These calculated values have been blurred a little, so none is exact

| Compound | Space group | System | Method | (0/2−) thermodynamic transition level above the valence band edge [eV] |
|---|---|---|---|---|
| ZrHfO$_4$ | No. 7 | vacancy on the O sublattice adjacent to a W-for-Hf substitution, an ordered alloy | approximate HSE06 | 4.51 |